Rough figures, taken from calculations and perturbed at random

{"compound": "monoclinic HfO₂", "space_group": "#14", "system": "Ti_Hf–Si_Hf", "method": "approximate HSE", "transition level above valence band (-1/-2) [eV]": 4.75}
{"compound": "cubic Y₂O₃", "system": "Oᵢ–Hf_Y", "method": "approximate HSE", "transition level above valence band (+1/-1) [eV]": 1.86}